| formula | symmetry | functional | result |
|---|---|---|---|
| Ge$_{20}$H$_{12}$N$_{2}$O$_{4}$Pb | P-1 | ML-r²SCAN+rVV10 | elastic constant (C44) 15 GPa |
| BiSnSeSI | R-3m | ML-r²SCAN+rVV10 | volume 31 Å³/atom |
| KBi4F13 | I-4 | ML-r²SCAN shifted to the HSE06 gap | refractive index at 589 nm (across c) 1.8 |
| Be$_{2}$RuCoBa | I-4m2 | ML-r2SCAN | lowest plasma frequency 1.8 eV |
| Au$_{2}$RuTc$_{2}$Ga$_{3}$Hf$_{4}$ | P4/mmm | ML-r2SCAN | interband ε2 (0.75 eV) 22 |
| V$_{15}$TiO$_{24}$ | Pbam | ML-r2SCAN | interband ε2 (3 eV) 2.3 |
| Ta$_{3}$Mg$_{2}$Si$_{2}$ | Pm | ML-r2SCAN | unscreened plasma energy of free electrons 2.9 eV |
| AuSi | P-1 | ML-r2SCAN | reflectance (dip in reflectance) 47 % |
| AlTi$_{5}$ | P-62m | ML-r2SCAN | absorption of a small sphere in water (700 to 1350 nm) 3.9 μm²/μm³ |
| As10I4CuN5O2 | P-1 | ML-r²SCAN+rVV10 | distance to the next conduction band 0.1 eV |
| ordered RbAl$_{0.5}$Ga$_{0.5}$S$_{2}$ | I-4 | ML-r²SCAN shifted to the HSE06 gap | onset of direct absorption at 10 per μm 4.9 eV |
| SnAgLa$_{3}$Se$_{7}$ | P6$_{3}$ | ML-r²SCAN+rVV10 and r²SCAN | hole polaron binding 33 meV |